Rough figures, taken from calculations and perturbed at random

Formula; Space group; Case; Theory; Remark; Result
zinc-blende SiC; -; Al_Si-C_Si pair; approximate HSE06; Al_Si(0) may not be converged; fixed-charge binding energy (q = 0) -0.04 eV
zinc-blende CdTe; F-43m; Ag on Cd's site next to a vacancy of Cd; approximate HSE06; Ag_Cd–v_Cd can rearrange into a lower defect; stabilization energy of the pair in Ag_Cd(0) + v_Cd(0) → Ag_Cd–v_Cd(0) 0.61 eV
c-Si; -; As_Si-V_Si complex; approximate HSE06; -; neutral complex dissociation energy 1.69 eV
β-Ga2O3; -; Ca substituting for Ga as a nearest neighbour of a vacancy on the O sublattice; approximate HSE06; -; pair binding energy at total charge +2 0.53 eV
zinc-blende GaAs; -; 1NN complex of a single Si atom replacing Ga with the Si-on-As substitution; approximate HSE06; -; charge-neutral pair binding energy 1.83 eV
Si2N2O; Cmc21; C occupying one N site and Al substituting for Si on neighbouring sites; approximate HSE06; -; association energy for Al_Si(0) + C_N(0) → Al_Si–C_N(0) 0.08 eV
HfZrO4; Pc; Ta on Hf's site next to a vacancy of O, an ordered alloy; approximate HSE06; -; (+3/+1) level measured from the valence band maximum 3.86 eV
h-BN; P63/mmc; Al_B-Si_B pair; approximate HSE06; -; energy of the +1/0 transition above the valence band top 3.32 eV
bixbyite In2O3; -; nearest-neighbor pair of Zr at an In site and W in place of one In atom; approximate HSE06; -; binding energy (positive if they attract) (Fermi level at mid-gap) -0.78 eV
hexagonal La2O3; P-3m1; complex of Al in place of one La atom and Al substituting for La; approximate HSE06; -; binding energy for Al_La(0) + Al_La(0) → Al_La–Al_La(0) -0.27 eV
monoclinic ZrO2; -; Ga_Zr-Hf_Zr complex; approximate HSE06; the host may rearrange around Ga_Zr–Hf_Zr(+1); +1/0 ionization level above the VBM 0.56 eV
Cu; -; substitutional Zn on the Cu sublattice diffusing with a Cu vacancy, fcc; approximate r2SCAN; -; migration barrier (in all three dimensions) 0.39 eV